According to ML-r²SCAN, Pd8PtSc2 in C2/m, monoclinic has a R(450 nm) of 55.2 %.
According to ML-r²SCAN, Ca6In2NO in Fm-3m has a R(450 nm) of 35.0 %.
At the ML-r²SCAN level, La9Mg4 in I4/m, tetragonal shows a R(450 nm) of 67.0 %.
According to ML-r²SCAN, Ca4ThAlRu2Au3 in Pmmm, orthorhombic has a R(450 nm) of 50.7 %.
At the ML-r²SCAN level, Ta6Al4Fe9Cu2W in C2/m shows a R(450 nm) of 54.0 %.
At the ML-r²SCAN level, ReAs2 in P63/mmc, hexagonal shows a R(450 nm) of 44.8 %.
According to ML-r²SCAN, BaY7 in Fm-3m has a R(450 nm) of 53.3 %.
According to ML-r²SCAN, Pt3Ir2In2 in C2/m, monoclinic has a R(450 nm) of 57.5 %.
According to ML-r²SCAN, BaSr3Mn5Ni15Sb9As3 in Cmcm, orthorhombic has a R(450 nm) of 41.4 %.
According to ML-r²SCAN, MgZr4Rh5 in P4/mmm, tetragonal has a R(450 nm) of 38.7 %.
At the ML-r²SCAN level, Zr5Sb3S in P63/mcm, hexagonal shows a R(450 nm) of 42.4 %.
According to ML-r²SCAN, Sr3La7Sc7Al9Cu4 in Pmmn, orthorhombic has a R(450 nm) of 52.0 %.
At the ML-r²SCAN level, TaMn6Co4Ni2 in I4/mcm, tetragonal shows a R(450 nm) of 53.9 %.
According to ML-r²SCAN, Si2Ga7 in P-31m has a R(450 nm) of 81.5 %.
At the ML-r²SCAN level, Au2Ni9Zn in P4/mmm, tetragonal shows a R(450 nm) of 59.9 %.
At the ML-r²SCAN level, Mg4RhIrGd2 in P-6m2, hexagonal shows a R(450 nm) of 50.2 %.